compound, space group, method, estimated bandgap energy [eV]
TiV2O6, Amm2, ML-hybrid DFT (HSE06), 2.12
Cr₅La₅O₁₈SrTi, "P3, #143", ML-hybrid DFT (HSE06), 3.84